## V4CrFeSi2 (space group Ama2)
ML-r2SCAN results
bulk modulus: 193 GPa

## Mn₇NpSe₈ (space group #225)
ML-r2SCAN results
bulk modulus: 69 GPa